Properties predicted by machine learning for real and hypothetical materials

ML-DFT (PBEsol) run on KHf4O7N (R3, No. 146) finished: magnetic moment per atom = 0.000 μB per atom
ML-r2SCAN+rVV10 run on CuMg2InTe4 (I-42m, No. 121) finished: average elastic wave velocity vm = 2.06 km/s